Estimates for ideal, clean interfaces

Calculations on P63/mmc Mo2GaC(0001) on P-3m1 SrMg2As2(0001) with ML-r2SCAN+rVV10 (remark: this method failed a lab check: work of separation) yield a separation work of 2.1 J m⁻². Calculations on a Hf<sub>3</sub>Ge(100) (P4<sub>2</sub>/n)/Co(100) (Fm-3m) stack with ML-r2SCAN+rVV10 yield a separation work of 4.06 J m⁻².